Rough figures, taken from calculations and perturbed at random

crystal; space group; system; theory; result
zinc-blende ZnTe; -; Mg_Zn bound to a nearest-neighbour Zn vacancy with charge -2; approximate HSE06; migration barrier (in all three dimensions) 1.16 eV
GeO2; P42/mnm; Ag on interstitial sites in the +1 charge state, rutile; approximate r2SCAN; activation energy for migration (along [0 0 1]) 0.02 eV